compound, symmetry, case, functional, remark, result
Cd2EuMgS4, No. 121, -, ML-r²SCANh, -, static εr 10
PbInSe (0001), No. 166, -, an ML model of the study of adsorption in HSE06+D4 (starting from r²SCAN+rVV10's structures), -, ΔE_ads(CO) at the HSE06-D4 level -0.1 eV
4H-SiC channel with a Nb2Se5 dielectric, -, -, ML-r²SCAN with hybrid band edges, a learned potential made the glass; this method failed a lab check, conduction-edge offset (Nb2Se5 minus 4H-SiC) 0.3 eV
Rh (001)/PtCoO2 (11−20) interface, -, -, ML-r²SCAN+rVV10, this method failed a lab check, work of separation (WoS) 3.0 J/m^2
amorphous TaLaOx (Ta:La = 56:44), -, -, ML-r²SCAN with HSE06's shift, a learned potential made the glass; this method failed a lab check, estimated Tauc gap energy ET 5.0 eV
AgMg (110)/rock salt-structured TaN (110) interface, -, -, ML-r²SCAN+rVV10, this method failed a lab check, work of separation (WoS) 2.6 J/m^2
Sc2SnSe, Cmcm, "Sc and Sn on each other's sites, charge: 0", ML-r2SCAN, -, close anti-site pair energy 3.6 eV
Po3O3N2, No. 63, -, ML-r2SCAN, -, electronic dielectric constant 8
Pd4ZnBa2As3, No. 115, -, ML-r2SCAN, -, plasma frequency 3.6 eV
RhSr2O5 (001), No. 62, -, ML-r2SCAN, -, ionization potential (IP) 4.2 eV
Ti4SiGe3O16, No. 4, -, "ML-r²SCAN, quasi-harmonic to first order", -, average linear CTE at room temperature (r2SCAN) 5 ×10⁻⁶ K⁻¹
KDyS2 (0001) (R-3m) deposited on Si3N4 (10-10) (P63/m), -, -, ML-r²SCAN+rVV10, this method failed a lab check, work of interfacial separation 0.7 J/m^2
"amorphous Ge–Si–As–Se (11 at.% Ge, 10 at.% Si, 22 at.% As and 57 at.% Se)", -, -, ML-r²SCAN+D3, a learned potential made the glass, formation energy per atom (ΔEf) -0.2 eV atom⁻¹
SnEr2S6, No. 158, -, ML-HSE06, 4f levels left out, estimated electronic band gap 1.4 eV
amorphous Co32Hf26Ti25Al17 oxide, -, -, ML-r2SCAN, a learned potential made the glass, dielectric constant κ (static) 17
Pt3PdNi3, No. 148, -, ML-r2SCAN, -, electron-phonon resistivity at 300 K 12 uOhm cm